Surrogate-model predictions

* Pnma TiB(210) on Im-3m V(100): ML-r2SCAN+rVV10 work of separation 4.2 J/m^2
* Pm-3m Pd3Sn(111) on P42/mnm MoO2(100): ML-r2SCAN+rVV10 work of separation 1.13 J/m^2
* P63/mcm Ti5Si3(10-10) on P4/mmm TiAl(110): ML-r2SCAN+rVV10 work of separation 3.51 J/m^2
* tetragonal Ti5Si4(101) on top of tetragonal TaTe4(100): ML-r2SCAN+rVV10 work of separation 1.61 J/m^2
* P4/mmm FePd(001) on R-3 Pd20Te7(11-20): ML-r2SCAN+rVV10 work of separation 3.45 J/m^2
* F-43m BeTe(100) on R-3m Ba2NF(10-14): ML-r2SCAN+rVV10 work of separation 1.66 J/m^2
* orthorhombic GeS(001) on top of orthorhombic BaMgF4(010): ML-r2SCAN+rVV10 work of separation 0.21 J/m^2
* cubic MgPd(110) on top of B2 TiTc(111): ML-r2SCAN+rVV10 work of separation 2.94 J/m^2